Output of a DFT surrogate for materials that may not exist.

| Crystal | Space group | Case | Method | Lattice contribution to thermal conductivity in the isotopically pure limit [W/(m K)] |
|---|---|---|---|---|
| ZnCd4Ga12Te8Se9 | P21/c, No. 14 | at 300 kelvin | ML-r²SCAN+rVV10 | 2.61 |